Machine-learning estimates, not calculations

## Cd(0001) on Ti-ended Ti2AlC(0001) (211 MAX structure)
ML-r²SCAN+rVV10 results
remark: this method has passed no lab check, and failed one on pairs that react
work of interfacial separation per unit area: 3.11 J/m^2

## P63/mmc V2AlC(0001) on P6/mmm ThNi2(10-11)
ML-r²SCAN+rVV10 results
interface separation energy: 3.89 J/m^2

## Pnma Ni2Si(100) on R-3m RbDyO2(10-14)
ML-r²SCAN+rVV10 results
remark: this method failed a lab check: work of separation
interface separation energy: 1.61 J/m^2

## TaSb2(10-1) (C2/m) grown on KF(100) (Fm-3m)
ML-r²SCAN+rVV10 results
remark: this method failed a lab check: work of separation
interface separation energy: 0.22 J/m^2

## Hf3Te2(001) (I4/mmm) grown on CoSn2(110) (I4/mcm)
ML-r²SCAN+rVV10 results
interface separation energy: 0.42 J/m^2

## ErSb(100) (Fm-3m) grown on PrB6(111) (Pm-3m)
ML-r²SCAN+rVV10 results
interface separation energy: 1.07 J/m^2

## Ru(10-10) (P63/mmc) grown on Tb2O2Te(101) (I4/mmm)
ML-r²SCAN+rVV10 results
remark: this method failed a lab check: work of separation
interface separation energy: 1.86 J/m^2

## Gd2BiO2(001) (I4/mmm) grown on TiSi2(111) (Fddd)
ML-r²SCAN+rVV10 results
interface separation energy: 2.22 J/m^2

## Sb(0001) (R-3m) grown on Ca2PI(0001) (R-3m)
ML-r²SCAN+rVV10 results
remark: this method failed a lab check: work of separation
interface separation energy: 0.19 J/m^2

## R-3m Bi(0001) on P6/mmm LaCu2(10-11)
ML-r²SCAN+rVV10 results
interface separation energy: 1.42 J/m^2

## P63/mmc Ru2B3(10-10) on Pm-3m CsBr(110)
ML-r²SCAN+rVV10 results
remark: this method failed a lab check: work of separation
interface separation energy: 0.59 J/m^2

## CoGe(001) (C2/m) grown on LaNbO4(010) (C2/c)
ML-r²SCAN+rVV10 results
remark: this method failed a lab check: work of separation
interface separation energy: 1.14 J/m^2